Wherever a method is named below, the value is a machine-learned estimate of what it would give, not a calculation or measurement. Some random noise has been added.

In the case of the (Ni_i–Se_O) defect complex in C-type Sc2O3, the binding energy Eb for neutral defects (energy released on pairing) from ML-HSE06 hybrid DFT is 0.1 eV.
ML-HSE06 hybrid DFT predicts the binding energy (positive if they attract) (between neutral defects) for interstitial N next to interstitial Zr in zinc-blende GaP (F-43m) to be about 3.1 eV.
As for an Ag interstitial defect adjacent to a F interstitial defect in rhombohedral AlLaO3, the E_bind for neutral pair from neutral constituents (energy released on pairing) with ML-HSE06 hybrid DFT comes out at about 3.82 eV.
Within ML-HSE06 hybrid DFT, the binding energy Eb (positive = bound) for neutral defects for the carbon–magnesium complex (C_O–Mg_Sc) in C-type scandia comes to about 0.6 eV.
According to ML-HSE06 hybrid DFT, the complex binding energy (sum of the two neutral formation energies minus that of the neutral pair) for the nearest-neighbour configuration of an added Li atom on top of the layer and a single F adatom in 1L molybdenum diselenide equals 2.7 eV.
Question: For the H_O-Hf_Ga complex in IGZO (InGaZnO4) (P2/m, alloy in an ordered configuration), what is the association energy (neutral defects, energy cost of separating the pair) in ML-HSE06 hybrid DFT? Answer: 1.0 eV.
The E_bind (neutral pair from neutral constituents, positive = bound) that ML-HSE06 hybrid DFT assigns to a vacancy of Mo next to Se on S's site in 2H-MoS2 (P63/mmc) is about -0.04 eV.
For the binding energy E_b for neutral defects (positive if bound) for As on O's site next to Ni on Ti's site in tetragonal SrTiO3 (I4/mcm), the ML-HSE06 hybrid DFT value is about 2.03 eV.
The ML-HSE06 hybrid DFT result for the binding energy Eb (> 0 is attractive) for neutral pair from neutral constituents of the F_P–Nb_i center in zincblende InP (F-43m) is 1.9 eV.
The ML-HSE06 hybrid DFT result for the Eb (neutral pair from neutral constituents, isolated defects minus complex) of the vacancy-Nb pair (V_Ga–Nb_Ga) in wurtzite gallium nitride (#186) is 3.6 eV.
The short answer is that the ML-HSE06 hybrid DFT binding energy (positive if they attract) (between neutral defects) for the Cu–Cl complex (Cu_i–Cl_i) in anatase (TiO2) is about 2.91 eV.
ML-HSE06 hybrid DFT | a niobium–scandium defect pair (Nb(Cu)–Sc(Cu)) in cuprous oxide (Pn-3m) | binding energy (positive if they attract) (between neutral defects) | 0.87 eV
The entry for a vacancy of As next to interstitial O in zinc-blende GaAs (F-43m) records the ML-HSE06 hybrid DFT E_b (neutral pair from neutral constituents, energy released on pairing) as 4.2 eV.
ML-HSE06 hybrid DFT predicts the pair binding energy (neutral defects, positive means attraction) for interstitial B next to interstitial Co in hexagonal La2O3 (P-3m1) to be about 2.6 eV.
